Estimated by a model fitted to DFT

| compound | method | remark | work of separation [J/m²] |
|---|---|---|---|
| AlB2-type YbSi2(11-21)/D03 Fe3Si(110) interface | ML-estimated r2SCAN+rVV10 | - | 2.8 |
| Pnma HfSi(001) on P63/mmc Cr2AlC(0001) | ML-estimated r2SCAN+rVV10 | - | 3.9 |
| orthorhombic BaPd(010)/half-Heusler YPtSb(110) interface | ML-estimated r2SCAN+rVV10 | this method failed a lab check: work of separation | 1.3 |
| body-centered tetragonal In(001)/tetragonal YSi2(001) interface | ML-estimated r2SCAN+rVV10 | - | 1.3 |
| P63/mmc Mo2GaC(10-12) on Fm-3m VN(100) | ML-estimated r2SCAN+rVV10 | - | 2.4 |
| orthorhombic ZrTe5(010)/α-Ti3SiC2(0001) interface | ML-estimated r2SCAN+rVV10 | - | 2.5 |
| cubic TmMg(100)/hexagonal Mg(10-10) interface | ML-estimated r2SCAN+rVV10 | - | 1.7 |
| CrB-type TaB(001)/tetragonal Nb3B2(110) interface | ML-estimated r2SCAN+rVV10 | - | 6 |